Machine-learning estimates, not calculations

| compound | theory | remark | W$_{sep}$ [J m-2] |
|---|---|---|---|
| MnTe(10$\bar{1}$2) with an Al(110) overlayer | ML-r²SCAN+rVV10 | this method failed a lab check: work of separation | 0.81 |
| TiRe(111) with a Ti$_4$O$_5$(101) overlayer | ML-r²SCAN+rVV10 | - | 4.63 |
| PbF$_2$(110) with a Zr$_5$Te$_6$(10$\bar{1}$1) overlayer | ML-r²SCAN+rVV10 | this method failed a lab check: work of separation | 0.63 |
| VRh$_3$(110) with an YGe$_3$(010) overlayer | ML-r²SCAN+rVV10 | - | 4.35 |
| AgAlTe$_2$(110) with an AgInSe$_2$(110) overlayer | ML-r²SCAN+rVV10 | - | 0.88 |
| Li$_3$As(0001) with a tetragonal YSi$_2$(101) overlayer | ML-r²SCAN+rVV10 | this method failed a lab check: work of separation | 1.08 |
| P4/mmm SrNb4O6(001) on Pbam PbZrO3(001) | ML-r²SCAN+rVV10 | this method failed a lab check: work of separation | 2.71 |
| Fm-3m Ag(100) on Cmcm TaB(111) | ML-r²SCAN+rVV10 | - | 2.73 |
| I-4 Ni3P(110) on Pm-3m TiRu(110) | ML-r²SCAN+rVV10 | - | 3.96 |
| ZrSiS(001) with a Ti$_3$Al(10$\bar{1}$0) overlayer | ML-r²SCAN+rVV10 | - | 2.2 |
| interface between CoAl(110) and ZrN(110) | ML-r²SCAN+rVV10 | this method has passed no lab check, and failed one on pairs that react | 3.23 |
| Pm-3m NbRh3(110) on P63/mmc MnBi(10-10) | ML-r²SCAN+rVV10 | - | 2.99 |
| P63/mmc ZrNi3(0001) on Fm-3m K2Pt(111) | ML-r²SCAN+rVV10 | this method failed a lab check: work of separation | 1.7 |
| interface between Hf(0001) and PtSi(210) | ML-r²SCAN+rVV10 | this method has passed no lab check, and failed one on pairs that react | 4.13 |
| cubic C(110) with a NaHF$_2$(11$\bar{2}$0) overlayer | ML-r²SCAN+rVV10 | - | 0.79 |
| interface between Fe(110) and OsB$_2$(110) | ML-r²SCAN+rVV10 | this method has passed no lab check, and failed one on pairs that react | 4.54 |
| SiC(110) [F$\bar{4}$3m] with a LaNbO$_4$(010) overlayer | ML-r²SCAN+rVV10 | - | 1.57 |
| Im-3m Cs(110) on I-42m NiSi3P4(102) | ML-r²SCAN+rVV10 | this method failed a lab check: work of separation | 1.03 |
| GaAs(100) with a CoGe(001) overlayer | ML-r²SCAN+rVV10 | this method failed a lab check: work of separation | 2.67 |
| LaTe(100) with a Cu$_{15}$Si$_4$(110) overlayer | ML-r²SCAN+rVV10 | - | 1.88 |
| Pnma MoGe2(001) on Im-3m Fe(110) | ML-r²SCAN+rVV10 | - | 3.9 |
| R3m NiS(11-20) on F-43m AlP(110) | ML-r²SCAN+rVV10 | this method failed a lab check: work of separation | 1.61 |
| interface between Sn(100) and GaN(11$\bar{2}$0) | ML-r²SCAN+rVV10 | this method failed its lab check | 1.08 |
| KN$_3$(112) with a SrF$_2$(110) overlayer | ML-r²SCAN+rVV10 | - | 0.61 |